Surrogate-model predictions for real and hypothetical materials (not first-principles results).

| formula | space group | theory | hole eff. mass [m_0] |
|---|---|---|---|
| C2H9N4O4PS | P-1 | ML-r²SCAN+rVV10 | 9.0 |
| Ba4InRu3O12 | Cm | ML-r²SCAN | 12.0 |
| V2CoAsGe2 | Pm | ML-r²SCAN | 1.31 |
| Li2NiCl4 | Cmmm | ML-r²SCAN+U+rVV10 | 2.16 |
| RbNaYF5 | C2/c | ML-r²SCAN | 14.6 |
| Cs3Nb3O6(AlO3)2 | P31m | ML-r²SCAN | 6.0 |
| Ca2FePaO6 | I4/m | ML-r²SCAN+U | 1.93 |
| KRbCeBr6 | R3m | ML-r²SCAN+rVV10 | 5.4 |
| CaVO4 | P21/c | ML-r²SCAN+U | 8.3 |
| Cs3Rb3SrI8 | P-1 | ML-r²SCAN+rVV10 | 5.1 |
| K2Ag4Ge3Te2Br2Cl10 | P21/m | ML-r²SCAN+rVV10 | 1.54 |
| Ba2Y2Zn8O13 | Cm | ML-r²SCAN | 2.57 |
| Ba2TiSi2O8 | P4bm | ML-r²SCAN+U | 4.3 |
| Zn3O2Te | Cc | ML-r²SCAN+rVV10 | 0.80 |
| Gd(SH)2Br | P21/m | ML-r²SCAN | 1.04 |
| ScHf2O4(AsO4) | I-42m | ML-r²SCAN | 2.79 |
| Cu3(GeO3)2I2 | C2/m | ML-r²SCAN+rVV10 | 1.46 |
| Y2Te5O13 | P-1 | ML-r²SCAN+rVV10 | 2.39 |
| KYP4C2O16 | I-4 | ML-r²SCAN | 19.8 |
| BaPbCl4 | P4/mmm | ML-r²SCAN+rVV10 | 1.59 |
| C15H9WO4 | P-1 | ML-r²SCAN+rVV10 | 12.2 |
| TcOF3 | P212121 | ML-r²SCAN | 6.4 |
| RbNaSnBr6 | P312 | ML-r²SCAN+rVV10 | 10.1 |
| Ca4Ti3NbO10 | P-3c1 | ML-r²SCAN+U | 3.18 |